Machine-learning estimates for possibly hypothetical materials

Calculations on Sr3NbZn3C2N7 in Pmmn with ML-DFT-r2SCAN yield a bulk modulus of 93 GPa. With ML-r2SCAN+U+rVV10, we obtain for AuCrF6 in R-3 a hole mass of 4 m_e. Calculations on Sr3GeSe4 in Pmm2 with ML-r2SCAN+rVV10 yield a bulk modulus of 45 GPa. With ML-r2SCAN+rVV10, we obtain for amorphous Ge4As3Te3 (remark: a learned potential made the glass) a density of 5.3 g/cm³. With ML-r2SCAN+rVV10, we obtain for the zirconium–barium anti-site defect pair in Ba4ZrSe6 in R-3c (charge: 0) an energy to exchange two nearby atoms of 2.5 eV. With ML-DFT-r2SCAN, we obtain for NaScTi2O6 in R3 a predicted band gap of 3.8 eV. Calculations on C23H34O3 in P1 with ML-r2SCAN, without spin-orbit coupling, over all directions yield a mean electron mass of 10 m_e. With ML-DFT-r2SCAN, we obtain for a neutral O monovacancy (V_O) in Cs2Na2ThO4 in C2/m (in the oxygen-rich limit) a defect formation energy of 5.8 eV.